Properties predicted by machine learning for possibly hypothetical materials (not simulated directly)

compound; theory; interface energy [J/m²]
VNi2Ga on InAs(110); ML-DFT (r2SCAN); 0.72